Q: What does ML-r2SCAN meta-GGA give for amorphous SiO2/HfO2 with a mixed-oxide dipole layer (50% Nd, 50% Nb) (remark: a learned potential made the glass; this method failed a lab check; the HfO2 is largely crystalline)?
A: The Vt shift is -0.311 V.

Q: What does ML-r2SCAN meta-GGA give for amorphous SiO2/HfO2 with a mixed-oxide dipole layer (50% Ag, 50% V) (remark: a learned potential made the glass; this method failed a lab check; the HfO2 is largely crystalline)?
A: The Vt shift is -0.616 V.

Task: estimate the ML-r2SCAN meta-GGA result for amorphous SiO2/HfO2 with an oxide layer of 50% B and 50% W, at 10.9×10¹⁴ cations/cm² (remark: a learned potential made the glass; this method failed a lab check; the HfO2 is largely crystalline).
Answer: Vt shift -0.211 V

Q: What does ML-r2SCAN meta-GGA give for amorphous SiO2/HfO2 with a mixed-oxide dipole layer (50% La, 50% Ga) (remark: a learned potential made the glass; this method failed a lab check; the HfO2 is largely crystalline)?
A: The Vt shift is -0.363 V.

Task: estimate the ML-r2SCAN meta-GGA result for amorphous SiO2/HfO2 with an oxide layer of 50% Al and 50% Rb (remark: a learned potential made the glass; this method failed a lab check; the HfO2 is largely crystalline).
Answer: Vt shift -1.023 V

Q: What does ML-r2SCAN meta-GGA give for amorphous SiO2/HfO2 with a mixed-oxide dipole layer (75% Mo, 25% Ca) (remark: a learned potential made the glass; this method failed a lab check; the HfO2 is largely crystalline)?
A: The Vt shift is -0.419 V.

Q: What does ML-r2SCAN meta-GGA give for amorphous SiO2/HfO2 with a mixed-oxide dipole layer (50% Sn, 50% Te) (remark: a learned potential made the glass; this method failed a lab check; the HfO2 is largely crystalline)?
A: The Vt shift is -0.415 V.

Task: estimate the ML-r2SCAN meta-GGA result for amorphous SiO2/HfO2 with a mixed-oxide dipole layer (75% Mo, 25% Rb) (remark: a learned potential made the glass; this method failed a lab check; the HfO2 is largely crystalline).
Answer: Vt shift -0.929 V